ML estimates (not simulated directly).

When Cr12Ge5 (space group I-43m) is calculated with ML-r²SCAN, the estimated band-gap energy is 0.0 eV.
When the amorphous Ti₀.₆Al₀.₄O₁.₈/InGaSb₂ insulator-semiconductor interface is calculated with ML-r2SCAN with hybrid band edges (remark: a learned potential made the glass; this method failed a lab check), the conduction band offset (Ti₀.₆Al₀.₄O₁.₈ relative to InGaSb₂) is 1.8 eV.
We ran ML-r²SCAN on Zn₂CoSi (space group P4₂/mnm, no. 136) and found that its electrical resistivity at 300 K is 22 uOhm cm.
We ran ML-r²SCAN on RuCrLaBaO₆ (space group P2/c, no. 13) and found that its ΔEf is -2.6 eV per atom.
We ran ML-r2SCAN+rVV10 with HSE06 band edges on antimonene monolayer/silver (100) (remark: this method failed a lab check) and found that its n-type Schottky barrier is 0.6 eV.
We ran ML-r2SCAN+rVV10 on P63/mmc Mg(0001) on P4mm BaTiO3(110) (remark: this method failed a lab check) and found that its work of interfacial separation is 1.2 J/m2.
We ran ML-r2SCANh on Ga₂TeS₂ (space group I4₁md, no. 109) (remark: without LO-TO splitting) and found that its highest Γ-point phonon frequency is 391 1/cm.
We ran ML-r²SCAN on amorphous silica covered by In₃Ag (remark: a learned potential made the glass) and found that its unrelaxed W_sep is 0.0 J/m2.
We ran ML-PBEsol on GaDyCaTe₃ (space group P2₁2₁2₁, no. 19) and found that its rigidity modulus is 23 GPa.
When vanadium (110) on top of B-terminated scandium diboride (112̄1) is calculated with ML-r2SCAN+rVV10 (remark: this method failed a lab check), the work of separation (WoS) is 5.6 J/m2.
We ran ML-r2SCAN with HSE06 band edges on Fe on Ti's site in NaCuTiS3 (space group Pnma) (remark: further charges may be stable) and found that its (0/1−) charge transition level above the VBM is 0.3 eV.
We ran ML-r²SCAN on the (Ga_Mg + Mg_Ga) defect complex in GaMgAu (space group P6̄2m, no. 189) (charge: 0) and found that its swap energy ΔE_swap for two nearby atoms is 0.6 eV.
When amorphous hafnium oxide covered by Ni₃In is calculated with ML-r²SCAN (remark: a learned potential made the glass; this method failed a lab check), the effective work function is 4.1 eV.
When Eu2Mg4Ni9Pt7 (space group P31m) is calculated with ML-r²SCAN, the rigidity modulus is 61 GPa.
When the (011) surface of Sr6HfO8 (space group Fmmm) is calculated with ML-r²SCAN, the specific surface energy is 0.9 J/m2.
When I41/amd YSi2(001) on P212121 BaSiO3(001) is calculated with ML-r2SCAN+rVV10 with HSE06 band edges (remark: this method failed a lab check), the n-type Schottky barrier is 1.9 eV.
We ran ML-r2SCAN+rVV10 on Ta–Si–Mg–O glass (24.2 at.% Ta, 3.9 at.% Si, 1.8 at.% Mg and 70.1 at.% O) (remark: a learned potential made the glass) and found that its volumetric mass density is 6.7 g/cm3.
When an YRh₂ (111) contact to YNiSb (110) is calculated with ML-r2SCAN+rVV10 with HSE06 band edges (remark: this method failed a lab check), the n-type Schottky barrier is 0.3 eV.
When CrCaP₂O₇ (space group P2₁/c, no. 14) is calculated with ML-r2SCAN+U and HSE06, the optical permittivity ε_opt is 2.7.
We ran ML-r2SCAN+rVV10 on the (001) surface of DyKSiS₄ (space group I4̄c2, no. 120) (remark: 4f levels left out) and found that its IP is 4.2 eV.
When Al₉LaSr₂ (space group R3̄m, no. 166) is calculated with ML-r²SCAN, the estimated band-gap energy is 0.0 eV.
When the (Ir_Si + Si_Ir) defect complex in SiPd₉Ir₂ (space group P4/mmm, no. 123) (charge: 0) is calculated with ML-r²SCAN, the swap energy ΔE_swap for two nearby atoms is -0.1 eV.
When the magnesium selenide/Cd₀.₂₅Mg₀.₇₅S₀.₆₂₅Se₀.₃₇₅ heterojunction, strained to InAs₀.₃₁₂₅P₀.₆₈₇₅ (110) is calculated with ML-HSE06 with spin–orbit coupling (remark: this method failed a lab check), the conduction-band edge of Cd₀.₂₅Mg₀.₇₅S₀.₆₂₅Se₀.₃₇₅ above that of MgSe is -0.5 eV.
When Y₄Ni₃C₃N₂ (space group C2/m, no. 12) is calculated with ML-r²SCAN, the incompressibility is 144 GPa.